Estimated by a model fitted to DFT

* silicon, vacancy of Si next to interstitial Na: ML-predicted HSE06 (remark: shallow levels aren't counted) thermodynamic +1/0 level above the valence band 0.23 eV